Estimated by a model fitted to DFT

Crystal & Functional & Remark & Work of interfacial separation [J/m^2] \\
\hline
Cu(111) [Fm-3m] grown on ScB$_{12}$(100) [Fm-3m] & ML-r2SCAN+rVV10 & - & 2.93 \\
Fe$_3$Al$_2$Si$_4$(021) [Cmcm] grown on Co$_2$MnSi(111) [Fm-3m] & ML-r2SCAN+rVV10 & - & 4.42 \\
Fe(111) [Im-3m] grown on Ir$_2$P(111) [Fm-3m] & ML-r2SCAN+rVV10 & - & 5.03 \\
Cmc21 Rb2Se3(110) on I4/mcm TlInSe2(100) & ML-r2SCAN+rVV10 & - & 0.37 \\
PtSb(10-10) [P6$_3$/mmc] grown on Al(110) [Fm-3m] & ML-r2SCAN+rVV10 & - & 1.86 \\
Pbcn Mo2C(010) on Pnma GdAlO3(100) & ML-r2SCAN+rVV10 & this method failed a lab check: work of separation & 2.3 \\
Sn(110) [I4$_1$/amd] grown on NbB(010) [Cmcm] & ML-r2SCAN+rVV10 & - & 3.2 \\
I41/a BaWO4(101) on P-3m1 MgAl2C2(0001) & ML-r2SCAN+rVV10 & - & 0.68 \\
Tl(0001) [P6$_3$/mmc] grown on Mg$_2$SiO$_4$(100) [Pnma] & ML-r2SCAN+rVV10 & this method failed a lab check: work of separation & 0.64 \\
CoSi$_2$(110) [Fm-3m] grown on LaGaO$_3$(100) [Pnma] & ML-r2SCAN+rVV10 & this method failed a lab check: work of separation & 1.8 \\
TiRe(110) [Pm-3m] grown on Cr$_3$C(011) [Pnma] & ML-r2SCAN+rVV10 & - & 5.79 \\
YSi$_2$(001) [I4$_1$/amd] grown on Nb$_5$Te$_4$(110) [I4/m] & ML-r2SCAN+rVV10 & - & 0.99 \\
NiAl(110) [Pm-3m] grown on SrPd$_2$(110) [Fd-3m] & ML-r2SCAN+rVV10 & - & 2.73 \\
Pnma Fe3C(010) on P63/mmc Er(0001) & ML-r2SCAN+rVV10 & - & 3.24 \\
Pnma Co2Si(001) on P63/mmc Re(0001) & ML-r2SCAN+rVV10 & - & 4.95 \\
Mo$_3$Ge(110) [Pm-3n] grown on RbHoS$_2$(10-14) [R-3m] & ML-r2SCAN+rVV10 & this method failed a lab check: work of separation & 1.71 \\
Ca$_5$P$_3$O$_{12}$F(11-20) [P6$_3$/m] grown on Bi$_2$O$_2$Se(112) [I4/mmm] & ML-r2SCAN+rVV10 & - & 0.81 \\
YSi$_2$(103) [I4$_1$/amd] grown on La$_2$BiO$_2$(101) [I4/mmm] & ML-r2SCAN+rVV10 & - & 1.05 \\
P4/mbm Mo3B2(201) on Imm2 Cu2SnTe3(010) & ML-r2SCAN+rVV10 & - & 2.22 \\
W(111) [Im-3m] grown on ZrTe$_2$(0001) [P-3m1] & ML-r2SCAN+rVV10 & - & 1.66 \\
Pm-3m TiRe(111) on Fm-3m Co2MnSi(111) & ML-r2SCAN+rVV10 & - & 4.88 \\
TaN(11-20) [P-6m2] grown on ScPt$_3$(111) [Pm-3m] & ML-r2SCAN+rVV10 & - & 4.49 \\
Fd-3m TiW(110) [bcc (110)] on Pnnm OsAs2(101) & ML-r2SCAN+rVV10 & this method failed a lab check: work of separation & 4.1 \\
AgScSe$_2$(10-10) [P-3m1] grown on La$_2$Pd$_2$O$_5$(100) [P4$_2$/m] & ML-r2SCAN+rVV10 & - & 1.36 \\
V$_2$C(110) [Pbcn] grown on Ba$_2$ZnBi$_2$(010) [Ibam] & ML-r2SCAN+rVV10 & this method failed a lab check: work of separation & 1.42 \\
SrS(100) [Fm-3m] grown on BaBr$_2$(100) [Pnma] & ML-r2SCAN+rVV10 & - & 0.34 \\
TaNi$_3$(010) [Pmmn] grown on SrMg$_2$As$_2$(10-11) [P-3m1] & ML-r2SCAN+rVV10 & this method failed a lab check: work of separation & 2.1 \\
GdScO$_3$(001) [Pnma] grown on La$_3$TaO$_7$(001) [Cmcm] & ML-r2SCAN+rVV10 & - & 1.66 \\
YP(100) [Fm-3m] grown on Al$_2$O$_3$(100) [C2/m] & ML-r2SCAN+rVV10 & this method failed a lab check: work of separation & 0.47 \\
V$_3$S(110) [I-42m] grown on TbAs(100) [Fm-3m] & ML-r2SCAN+rVV10 & - & 1.88 \\
Hf(0001) [P6$_3$/mmc] grown on AlP(110) [F-43m] & ML-r2SCAN+rVV10 & this method failed a lab check: work of separation & 2.59 \\
Cr$_2$AlC(0001) [P6$_3$/mmc] grown on AgGaTe$_2$(101) [I-42d] & ML-r2SCAN+rVV10 & this method failed a lab check: work of separation & 2.59 \\